Surrogate-model predictions

surrogate r2SCAN+rVV10 run on Pm-3n Nb3Ge(100)/R-3c Ni3C(11-23) interface finished: work of separation per unit area = 4.33 J/m2
surrogate r2SCAN+rVV10 run on P4/mmm PdHg(111) on Fm-3m Al(110) finished: work of separation per unit area = 3.25 J/m2
surrogate r2SCAN+rVV10 run on P63/mmc Hf(0001) on Fm-3m K2Te(111) (remark: this method failed a lab check: work of separation) finished: work of separation per unit area = 0.66 J/m2
surrogate r2SCAN+rVV10 run on P4/mbm Hf3Ge2(100)/R-3c ZnCO3(10-14) interface (remark: this method failed a lab check: work of separation) finished: work of separation per unit area = 1.47 J/m2
surrogate r2SCAN+rVV10 run on Pbcn Mo2C(010)/Pm-3m ZrRu(111) interface finished: work of separation per unit area = 4.64 J/m2
surrogate r2SCAN+rVV10 run on Fm-3m HfN(100)/Pnma Ca3SiO(001) interface (remark: this method failed a lab check: work of separation) finished: work of separation per unit area = 0.82 J/m2
surrogate r2SCAN+rVV10 run on R-3 Pd20Te7(01-12)/Fd-3m Si(100) interface (remark: this method failed a lab check: work of separation) finished: work of separation per unit area = 2.53 J/m2
surrogate r2SCAN+rVV10 run on Pm-3n Nb3Sn(110)/P63/mmc BaAgP(10-10) interface (remark: this method failed a lab check: work of separation) finished: work of separation per unit area = 2.22 J/m2
surrogate r2SCAN+rVV10 run on Pm-3m Pd3Sn(100)/C2/m Gd3BiO3(100) interface (remark: this method failed a lab check: work of separation) finished: work of separation per unit area = 2.43 J/m2
surrogate r2SCAN+rVV10 run on R-3c LaCuO3(01-12)/Cmce CoGe2(111) interface finished: work of separation per unit area = 3.06 J/m2
surrogate r2SCAN+rVV10 run on P4/mmm TaRu(111)/Cmc21 Ge2ON2(100) interface (remark: this method failed a lab check: work of separation) finished: work of separation per unit area = 3.64 J/m2
surrogate r2SCAN+rVV10 run on Fm-3m Cu(110)/Cc Cu2SiSe3(010) interface (remark: this method failed a lab check: work of separation) finished: work of separation per unit area = 1.54 J/m2
surrogate r2SCAN+rVV10 run on P4/mmm CoPt(001) on Pm-3m VIr3(100) finished: work of separation per unit area = 6.94 J/m2
surrogate r2SCAN+rVV10 run on P-31c Ti3O(10-11) on P-62m SrAs(10-10) (remark: this method failed a lab check: work of separation) finished: work of separation per unit area = 2.33 J/m2
surrogate r2SCAN+rVV10 run on I41md TaP(101)/I4/mmm In(101) interface finished: work of separation per unit area = 1.92 J/m2
surrogate r2SCAN+rVV10 run on P63/mmc Zn(10-10)/C2/m As2Te3(100) interface (remark: this method failed a lab check: work of separation) finished: work of separation per unit area = 0.36 J/m2